## amorphous In2O3–SnO2–MgO (36.1 mol% In2O3, 42.2 mol% SnO2, 21.8 mol% MgO)
ML-r2SCAN+rVV10 results
remark: a learned potential made the glass
Young's modulus: 117 GPa

## ordered W0.5Mo0.5S2 [Cmm2], point defect S_Mo
ML-HSE06 results
remark: further charges may be stable
(0/-) thermodynamic transition level above the valence band edge: 0.75 eV

## CuSi2InGa4 [I-42m]
ML-HSE06+D3 results
remark: without LO-TO splitting
highest phonon wavenumber at q = 0 (without LO–TO splitting): 363 cm⁻¹

## intermetallic Y5CuPb3 [P63/mcm]
ML-r2SCAN results
rigidity modulus: 38.2 GPa